{"compound": "junction between K0.5Na0.5TaO3 and LaAl0.25Sc0.75O3 (substrate: GdScO3(001))", "method": "an ML model of a dielectric-dependent hybrid with spin–orbit coupling", "remark": "this method failed a lab check", "valence band offset (first layer relative to the second layer) [eV]": -0.16}
{"compound": "SbTaO4", "space_group": "Pnc2", "system": "for T = 300 K", "method": "ML-r2SCAN", "lattice thermal conductivity without isotope scattering [W/m-K]": 2.62}
{"compound": "Rh3SF7", "space_group": "P3m1", "method": "ML-r2SCAN+rVV10", "remark": "without LO-TO splitting", "top zone-centre optical mode [cm⁻¹]": 593}
{"compound": "Y2ZnSi", "space_group": "Fm-3m", "system": "(110)-oriented surface", "method": "ML-RPBE", "E_ad of H using RPBE [eV]": -0.75}
{"compound": "Ag", "space_group": "Fm-3m", "system": "dilute Bi solute", "method": "ML-r2SCAN", "solution energy relative to the elemental solute [eV]": 0.58}
{"compound": "a-Zr14.3Hf12.3Ti6.7O66.7", "method": "ML-r2SCAN+rVV10", "remark": "a learned potential made the glass", "formation energy [eV atom⁻¹]": -3.62}
{"compound": "Fm-3m NdTe(100) with a Pnma Ni2Si(100) overlayer, coincidence cell 2", "method": "ML-r2SCAN+rVV10", "remark": "this method failed a lab check", "work of interfacial separation [J m⁻²]": 2.21}
{"compound": "AgMg2InSe4", "space_group": "I-42m", "system": "Ag on Mg's site", "method": "ML-r2SCAN+rVV10 with HSE06 band edges", "remark": "further charges may be stable", "(0/-1) acceptor level above the valence band [eV]": 0.84}